ML estimates for real and hypothetical materials (not simulated directly)

ML-r2SCAN+rVV10 run on KRbGd2S4 (R-3m, rhombohedral) finished: C44 = 26 GPa